CsSiF5 in No. 44
functional: ML-r2SCAN shifted to the HSE06 gap
energy at which direct absorption first reaches 10 per micrometre: 10.62 eV

ZnSnF4 in No. 84
functional: ML-r2SCAN+rVV10 shifted to the HSE06 gap
energy at which direct absorption first reaches 10 per micrometre: 4.97 eV